Surrogate-model predictions

ML-estimated r2SCAN+rVV10 gives a film of Mo₃Ga(110) [Pm-3n] on ScPd₃(110) [Pm-3m] an ideal work of separation of 4.5 J/m2.
ML-estimated r2SCAN+rVV10 predicts that a film of Zr₃AlN(001) [Cmcm] on lead chloride (001) [Pnma] (remark: this method failed a lab check: work of separation) has an ideal work of separation of 1.6 J/m2.
ML-estimated r2SCAN+rVV10 predicts that Pnma ZrPtGe(100) on Pm-3m PdCu3(110) has an ideal work of separation of 4.2 J/m2.
ML-estimated r2SCAN+rVV10 predicts that a film of gold(100) [Fm-3m] on strontium disulfide (001) [I4/mcm] (remark: this method failed a lab check: work of separation) has an ideal work of separation of 1.4 J/m2.
ML-estimated r2SCAN+rVV10 gives I4/mmm MoSi2(101) on F-43m CdS(100) (remark: this method failed a lab check: work of separation) an ideal work of separation of 1.9 J/m2.
ML-estimated r2SCAN+rVV10 gives a film of titanium(10-10) [P6₃/mmc] on Co₂MnSi(110) [Fm-3m] an ideal work of separation of 4.6 J/m2.
ML-estimated r2SCAN+rVV10 predicts that Pnma PtSi(100) on Fd-3m MgCu2(100) has an ideal work of separation of 2.8 J/m2.
ML-estimated r2SCAN+rVV10 gives a film of Co₂MnSn(100) [Fm-3m] on platinum diarsenide (100) [Pa-3] (remark: this method failed a lab check: work of separation) an ideal work of separation of 3.2 J/m2.
ML-estimated r2SCAN+rVV10 gives a film of niobium phosphide (101) [I4₁md] on MgAu(100) [Pm-3m] an ideal work of separation of 2.4 J/m2.
ML-estimated r2SCAN+rVV10 gives a film of ruthenium aluminide (110) [Pm-3m] on lead fluoride (110) [Fm-3m] (remark: this method failed a lab check: work of separation) an ideal work of separation of 1 J/m2.
ML-estimated r2SCAN+rVV10 predicts that Fm-3m Au(100) on I41/a CaMoO4(001) (remark: this method failed a lab check: work of separation) has an ideal work of separation of 0.5 J/m2.
ML-estimated r2SCAN+rVV10 gives a film of PdGa(110) [P2₁3] on Co₂FeSi(110) [Fm-3m] an ideal work of separation of 3.1 J/m2.